Estimates for ideal, clean interfaces

Fm-3m VH2(111) on Fd-3m HfMo2(100) by ML-estimated r²SCAN+rVV10 -> work of separation 3.5 J/m2
P4/mmm CoPt(101) on P6/mmm TaB2(10-12) by ML-estimated r²SCAN+rVV10 -> work of separation 3.6 J/m2
Pm-3m ThTe(111) on Im-3m K(110) by ML-estimated r²SCAN+rVV10 -> work of separation 0.6 J/m2
Pm-3m YbIn(110) on P6/mmm LaZn5(0001) by ML-estimated r²SCAN+rVV10 -> work of separation 2.3 J/m2
Cmcm TiSi2(021) on P213 CoSi(110) by ML-estimated r²SCAN+rVV10 -> work of separation 2.7 J/m2
P63/mmc Ru(0001) on Fm-3m NaH(100) by ML-estimated r²SCAN+rVV10 (remark: this method failed a lab check: work of separation) -> work of separation 1.3 J/m2
P63/mmc Sm(0001) on Fm-3m Li3Sb(100) by ML-estimated r²SCAN+rVV10 (remark: this method failed a lab check: work of separation) -> work of separation 1.2 J/m2
Pt(001)–V-terminated V3Si(111) interface by ML-estimated r²SCAN+rVV10 (remark: this method has passed no lab check, and failed one on pairs that react) -> work of separation 5.7 J/m2